Compound & Symmetry & System & Functional & Remark & Result \\
\hline
melt-quenched amorphous Te$_{0.43}$Si$_{0.42}$Ge$_{0.15}$ & - & - & ML-r2SCAN meta-GGA & a learned potential made the glass & low-frequency dielectric constant 15.2 \\
LiFeS$_2$ & I-42d & at 300 K & ML-r2SCAN meta-GGA & - & lattice thermal conductivity without isotope scattering 13.0 W/(m K) \\